## tetragonal La2PtIr3Sb4 (space group P-4m2)
ML-DFT (r2SCAN) results
bare plasma frequency ω_pl: 3.75 eV